Surrogate-model predictions

HfZrO4 in Pc, K on Zr's site next to interstitial O, an ordered alloy by ML-estimated HSE06 -> E_bind for Fermi level at the conduction band minimum (isolated defects minus complex) 0.09 eV
beta-gallium(III) oxide, F-Nb pair (F(O)–Nb(Ga)) by ML-HSE06 -> E_bind for neutral defects (isolated defects minus complex) 0.02 eV